Surrogate-model predictions

ML-r2SCAN+rVV10 run on film of Y (0001) on B-terminated ZrB2 (0001) (aluminium diboride structure) (remark: this method has passed no lab check, and failed one on pairs that react) finished: work of separation = 5.33 J/m²
ML-r2SCAN+rVV10 run on tetragonal Ta2Ni (211) grown on cubic LiBr (100) (remark: this method failed a lab check: work of separation) finished: work of separation = 0.74 J/m²
ML-r2SCAN+rVV10 run on fcc Co (111) grown on cubic PtSn2 (110) finished: work of separation = 2.64 J/m²
ML-r2SCAN+rVV10 run on hexagonal Ru (10-10) grown on Heusler Co2MnSn (100) finished: work of separation = 5.01 J/m²